Estimates, from a fitted model

Li8GeS6 has an ML-estimated melting point T_m of approximately 1092 kelvins.
Cu12Bi4S13 has an ML-estimated melting point T_m of approximately 973 kelvins.